ML-r²SCAN gives FeSnSb (space group P4/mmm) a states at Fermi level of 0.47 per eV per atom.
ML-r²SCAN gives Ti4Hg2C3 (space group P-3m1) a states at Fermi level of 0.35 per eV per atom.